These calculated values have been blurred a little, so none is exact.

[approximate r2SCAN] The pairing energy (Sn_Si (q = 0) + Na_i (q = -1) → (Sn_Si–Na_i) (q = -1), energy cost of separating the pair) for a tin-for-silicon substitution paired with a sodium interstitial in alpha-quartz SiO2 (P3221) (remark: the host may rearrange around Sn_Si–Na_i(-1); the host may rearrange around Na_i(-1)) is about 3.74 eV.
With exchange and correlation described by approximate HSE06, the E(0/+1) - E_VBM for Zn vacancy in zinc-blende ZnS (F-43m) (remark: the host may rearrange around v_Zn(+1)) is 0.3 eV.
Applied to diffusion of gallium-site scandium via gallium vacancies in Ga2O3 (C2/m, β-phase, charge state -3) (remark: r2SCAN's barrier changed by -0.47 eV from the smaller supercell to the larger, so it may not be converged in the cell's size), approximate HSE06 gives the highest transition state energy for dopant hopping as about 1.9 eV.
This section concerns hydrogen interstitial migration in BN (F-43m, zinc-blende, charge state -1), whose migration barrier in all three dimensions in approximate HSE06 is about 0.7 eV.
The approximate HSE06 functional places the highest transition state energy for dopant hopping for diffusion of lanthanum-site zirconium via lanthanum vacancies in La2O3 (P-3m1, hexagonal, charge state -2) at about 1.59 eV.
For the vacancy formation energy (VFE) for diffusion of molybdenum-site manganese via molybdenum vacancies in Mo (Im-3m, bcc), the approximate r2SCAN value is about 3.15 eV.
The approximate HSE06 data give the E_CBM - E(-1/0) for a phosphorus-for-silicon substitution paired with a silicon vacancy in 3C-SiC (F-43m) (remark: P_Si–v_Si can rearrange into a lower defect) as 0.53 eV.
In approximate HSE06, the migration barrier height along [0 0 1] associated with Ta migration by the interstitial mechanism in Al2O3 (R-3c, corundum, charge +5) (remark: 1 of the search's elastic bands or relaxations gave no result, which could hide a lower path; In r2SCAN a form with the displaced host atom further from the guest, or the host further rearranged, lies up to 0.3 eV below the lowest compact form) is 5.09 eV.
